Machine-learning estimates, not calculations

We ran surrogate r2SCAN+rVV10 on a film of monoclinic ZnWO₄(010) on hexagonal BaNiO₃(11-20) and found that its work of interfacial separation is 1.12 J/m^2. When hexagonal Hf(10-11) on top of hexagonal MoN(11-20) is calculated with surrogate r2SCAN+rVV10, the work of interfacial separation is 4.62 J/m^2. We ran surrogate r2SCAN+rVV10 on hexagonal Hf(10-10) on top of monoclinic TaSe<sub>3</sub>(10-1) and found that its work of interfacial separation is 2.3 J/m^2. When tetragonal PtS(112) on top of cubic LiCl(100) is calculated with surrogate r2SCAN+rVV10, the work of interfacial separation is 0.45 J/m^2. We ran surrogate r2SCAN+rVV10 on orthorhombic ZrSi<sub>2</sub>(001) on top of cubic YNi<sub>2</sub>(100) and found that its work of interfacial separation is 3.25 J/m^2. We ran surrogate r2SCAN+rVV10 on tetragonal MnPt(101) on top of cubic PbF<sub>2</sub>(111) (remark: this method failed a lab check: work of separation) and found that its work of interfacial separation is 0.86 J/m^2. When cubic YPt<sub>2</sub>(100) on top of rhombohedral B<sub>13</sub>C<sub>2</sub>(01-12) is calculated with surrogate r2SCAN+rVV10, the work of interfacial separation is 4.15 J/m^2. We ran surrogate r2SCAN+rVV10 on Pnma TiB(101) on Pm-3n Nb3Te(110) and found that its work of interfacial separation is 4.88 J/m^2. When orthorhombic RuB<sub>2</sub>(001) on top of hexagonal YSi<sub>2</sub>(10-11) is calculated with surrogate r2SCAN+rVV10, the work of interfacial separation is 3.19 J/m^2. When cubic MgAg(110) on top of cubic ZrRh<sub>3</sub>(110) is calculated with surrogate r2SCAN+rVV10, the work of interfacial separation is 3.25 J/m^2. We ran surrogate r2SCAN+rVV10 on hexagonal InN(11-20) on top of tetragonal AlGaAs<sub>2</sub>(100) [zincblende (110)] and found that its work of interfacial separation is 1.6 J/m^2. We ran surrogate r2SCAN+rVV10 on tetragonal Zr<sub>2</sub>Si(101) on top of cubic Rh(111) and found that its work of interfacial separation is 4.84 J/m^2. We ran surrogate r2SCAN+rVV10 on cubic CdF<sub>2</sub>(111) on top of cubic MgAl<sub>2</sub>O<sub>4</sub>(111) and found that its work of interfacial separation is 2.07 J/m^2. We ran surrogate r2SCAN+rVV10 on tetragonal In(101) on top of cubic Mo<sub>3</sub>Ge(111) and found that its work of interfacial separation is 2.92 J/m^2. When hexagonal Mg(0001) on top of cubic YPt<sub>3</sub>(110) is calculated with surrogate r2SCAN+rVV10, the work of interfacial separation is 3.74 J/m^2. When rhombohedral LiPb(10-11) on top of orthorhombic Ca<sub>2</sub>Si(001) is calculated with surrogate r2SCAN+rVV10 (remark: this method failed a lab check: work of separation), the work of interfacial separation is 1.1 J/m^2. We ran surrogate r2SCAN+rVV10 on monoclinic CuNbO<sub>3</sub>(110) on top of orthorhombic BaZnOS(110) and found that its work of interfacial separation is 1.77 J/m^2. We ran surrogate r2SCAN+rVV10 on hexagonal NbGe<sub>2</sub>(10-10) on top of cubic MgAu(100) and found that its work of interfacial separation is 2.16 J/m^2. When P31c Si3N4(10-10) on Cmc21 Ag5SbS4(010) is calculated with surrogate r2SCAN+rVV10, the work of interfacial separation is 1.12 J/m^2. When Fm-3m Pt(111) on Pm-3m LaMg(110) is calculated with surrogate r2SCAN+rVV10, the work of interfacial separation is 4.6 J/m^2. We ran surrogate r2SCAN+rVV10 on trigonal Ag<sub>2</sub>BaS<sub>2</sub>(0001) on top of tetragonal CaHBr(001) and found that its work of interfacial separation is 0.36 J/m^2. We ran surrogate r2SCAN+rVV10 on hexagonal LaZn<sub>5</sub>(11-21) on top of cubic Li(110) and found that its work of interfacial separation is 1.66 J/m^2. When rhombohedral KErS<sub>2</sub>(10-14) on top of tetragonal CuGaTe<sub>2</sub>(110) is calculated with surrogate r2SCAN+rVV10, the work of interfacial separation is 0.47 J/m^2. When P-31m Ta2N(11-2-1) on C2/m TaSb2(10-1) is calculated with surrogate r2SCAN+rVV10, the work of interfacial separation is 2.17 J/m^2. When hexagonal ZrNi<sub>3</sub>(0001) on top of cubic ErMg(100) is calculated with surrogate r2SCAN+rVV10, the work of interfacial separation is 3.26 J/m^2. When cubic SrHg(100) on top of monoclinic Zn<sub>2</sub>V<sub>2</sub>O<sub>7</sub>(021) is calculated with surrogate r2SCAN+rVV10 (remark: this method failed a lab check: work of separation), the work of interfacial separation is 2.29 J/m^2. When tetragonal Zr<sub>2</sub>Si(001) on top of trigonal Ho<sub>2</sub>O<sub>2</sub>Se(0001) is calculated with surrogate r2SCAN+rVV10 (remark: this method failed a lab check: work of separation), the work of interfacial separation is 2.22 J/m^2. We ran surrogate r2SCAN+rVV10 on Pa-3 PdAs2(100) on F-43m CdS(110) (remark: this method failed a lab check: work of separation) and found that its work of interfacial separation is 0.84 J/m^2. When hexagonal Pt<sub>2</sub>B(10-10) on top of monoclinic CuAl(001) is calculated with surrogate r2SCAN+rVV10, the work of interfacial separation is 3.22 J/m^2. We ran surrogate r2SCAN+rVV10 on hexagonal Tc(10-11) on top of tetragonal SnO<sub>2</sub>(101) (remark: this method failed a lab check: work of separation) and found that its work of interfacial separation is 3.06 J/m^2. We ran surrogate r2SCAN+rVV10 on cubic LiZn(111) on top of cubic V(110) and found that its work of interfacial separation is 2.56 J/m^2. We ran surrogate r2SCAN+rVV10 on Pm-3m LaPb3(111) on I41md NbAs(101) and found that its work of interfacial separation is 1.88 J/m^2.